β-MoTe2(001) with a hexagonal NiAs(10-10) overlayer by ML-r²SCAN+rVV10 (remark: this method failed a lab check) → W_sep 0.40 J m⁻²
R-3m Ba3V2O8(01-15) on F-43m GaP(110) by ML-r²SCAN+rVV10 (remark: this method failed a lab check) → W_sep 1.02 J m⁻²
NaCl-type LuN(100) with an orthorhombic Sc2Te3(001) overlayer by ML-r²SCAN+rVV10 (remark: this method failed a lab check) → W_sep 0.76 J m⁻²
Ia-3 Lu2O3(110) on P63/mmc Li3P(0001) by ML-r²SCAN+rVV10 (remark: this method failed a lab check) → W_sep 1.39 J m⁻²
rhombohedral InSe(0001) with a TiSi2(001) [Cmcm] overlayer by ML-r²SCAN+rVV10 (remark: this method failed a lab check) → W_sep 0.38 J m⁻²
hexagonal MoTe2(0001) with a trigonal Ta2C(0001) overlayer by ML-r²SCAN+rVV10 (remark: this method failed a lab check) → W_sep 1.78 J m⁻²
cubic ScAuSn(110) with a rhombohedral CuInO2(11-20) overlayer by ML-r²SCAN+rVV10 (remark: this method failed a lab check) → W_sep 2.16 J m⁻²
orthorhombic perovskite NaMgF3(101) with a cubic NaCl(100) overlayer by ML-r²SCAN+rVV10 (remark: this method failed a lab check) → W_sep 0.57 J m⁻²
hexagonal LaZn5(10-10) with an orthorhombic YGe3(010) overlayer by ML-r²SCAN+rVV10 (remark: this method failed a lab check) → W_sep 2.83 J m⁻²
cubic SiGe(110) with a cubic YZn(100) overlayer by ML-r²SCAN+rVV10 (remark: this method failed a lab check) → W_sep 2.96 J m⁻²
spinel ZnRh2O4(111) with a tetragonal ThOS(001) overlayer by ML-r²SCAN+rVV10 (remark: this method failed a lab check) → W_sep 1.43 J m⁻²
cubic GaAs(100) with a tetragonal Sn(110) overlayer, fit 2 by ML-r²SCAN+rVV10 (remark: this method failed a lab check) → W_sep 1.28 J m⁻²
P-3m1 Sb2Te(0001) on Fm-3m SrO(100), fit 2 by ML-r²SCAN+rVV10 (remark: this method failed a lab check) → W_sep 0.34 J m⁻²
tetragonal TiAlN2(001) [rock salt (100)] with an orthorhombic MoO3(100) overlayer by ML-r²SCAN+rVV10 (remark: this method failed a lab check) → W_sep 2.64 J m⁻²
hexagonal AgCoO2(10-10) with a tetragonal AlGaAs2(100) [zincblende (110)] overlayer by ML-r²SCAN+rVV10 (remark: this method failed a lab check) → W_sep 1.31 J m⁻²
trigonal HfS2(0001) with a monoclinic Pd5B2(100) overlayer by ML-r²SCAN+rVV10 (remark: this method failed a lab check) → W_sep 1.14 J m⁻²
cubic ZrO2(111) with a hexagonal PdTe(10-10) overlayer by ML-r²SCAN+rVV10 (remark: this method failed a lab check) → W_sep 0.36 J m⁻²
P21212 Pd7Se4(010) on Fm-3m BaTe(100) by ML-r²SCAN+rVV10 (remark: this method failed a lab check) → W_sep 1.19 J m⁻²
fcc Pb(111) with a trigonal Mg4Ta2O9(0001) overlayer by ML-r²SCAN+rVV10 (remark: this method failed a lab check) → W_sep 0.73 J m⁻²
rhombohedral NaHoS2(0001) with a hexagonal BaAgSb(0001) overlayer by ML-r²SCAN+rVV10 (remark: this method failed a lab check) → W_sep 1.17 J m⁻²
Fm-3m SrS(100) on I-42d CuPN2(110) by ML-r²SCAN+rVV10 (remark: this method failed a lab check) → W_sep 0.84 J m⁻²
TmSeBr(001) [P4/nmm] with a half-Heusler LiZnP(110) overlayer by ML-r²SCAN+rVV10 (remark: this method failed a lab check) → W_sep 0.28 J m⁻²
rhombohedral Ca2PI(0001) with a cubic CdF2(111) overlayer by ML-r²SCAN+rVV10 (remark: this method failed a lab check) → W_sep 0.32 J m⁻²
R-3c RhF3(01-12) on F-43m TmNiSb(100) by ML-r²SCAN+rVV10 (remark: this method failed a lab check) → W_sep 2.77 J m⁻²